the rhombohedral ZnTiO₃ (0001)/cubic GaAs (111)A heterointerface, lattice match 2 was studied in ML-r2SCAN+rVV10 with HSE06 band edges, where its valence band discontinuity ΔE_v (positive if higher in ZnTiO₃) equals -3.4 eV. Within ML-r2SCAN+rVV10 with HSE06 band edges, the rhombohedral TlBiTe₂ (0001)/trigonal BaSb₂O₆ (101̄1) heterointerface is found to have a valence band discontinuity ΔE_v (positive if higher in TlBiTe₂) of 3.6 eV.